# Values estimated by a neural network for known or invented materials (not simulated directly)

ML-DFT-r2SCAN run on SrCa2CoPt in P4/mmm finished: imaginary part of the dielectric constant due to interband transitions at 2 eV = 14